Estimates, from a fitted model

Columns: ML-estimated second-order elastic constant C13 [gigapascals]; ML-estimated bulk modulus [gigapascals]; ML-estimated average volume per atom [Å³]; ML-estimated Debye temperature [K]
Ga2Sn: 39.7 56 22 220
CsO3: 7.1 15.9 21 150
Fe9Ge2: 98 145 12.0 380
Sr(HO)2: 10.4 31.8 12.0 340
NaReF8: 12.6 18.4 13.8 220
Al2CeCo2: 70 97 16.6 350
Ba3Au2Br3Cl9: 15.2 19.0 30 140
Dy0.31Y0.69S3: 37.1 61 21 290